Estimates, from a fitted model

Columns: ML-estimated characteristic Debye temperature [K]; ML-estimated heat of formation [eV atom⁻¹]; ML-estimated total thermal conductivity [W/m·K]; ML-estimated shear modulus μ [GPa]; ML-estimated melting point T_m [kelvins]
Sm-Pb-Mn compound SmPbMn₄: 254, -0.17, 3.33, 42.4, 1409
YbSi₂Os: 270, -0.67, 6.6, 61, 1942
SiPb₂Pt₂: 173, -0.34, 19.2, 29.8, 1074
Ca3ZnRhO6: 427, -2.41, 2.31, 51, 1695
SmSbS: 262, -1.64, 11.9, 39.5, 1782
zirconium tungsten silicide (ZrW₄Si₄): 464, -0.44, 13.7, 141, 2456
Mg-Rh-Au compound Mg₂RhAu: 289, -0.55, 109, 45.1, 1429
palladium antimonide (Pd₃Sb₇) [Im3̄m, no. 229]: 220, -0.34, 12.7, 31.8, 961
K₄V₆Se₃O₂₄: 310, -1.98, 1.64, 18.5, 881
La-Mn-Ga compound LaMn₉Ga₂: 362, -0.19, 4.24, 59, 1425
nickel aluminum arsenide (Ni₅Al₂As): 382, -0.52, 13.7, 65, 1438
Ge3Mo2: 490, -0.19, 6.5, 113, 1715
HfP (hafnium phosphide): 347, -1.44, 22.8, 82, 2583
terbium ruthenium arsenide (Tb₅Ru₂As₄): 268, -1.22, 4.38, 49.1, 1920
Eu-Mg compound EuMg: 188, -0.15, 19.0, 14.7, 978
dysprosium zinc germanide (Dy₂ZnGe₂): 325, -0.80, 14.4, 59, 1796
SrCu2Sb0.05As1.95: 258, -0.59, 13.9, 29.4, 1291
yttrium terbium boride (Y₀.₈₅Tb₀.₁₅B₅.₇): 681, -0.46, 38.9, 82, 2613
Mg2CO4: 687, -2.56, 5.9, 64, 1602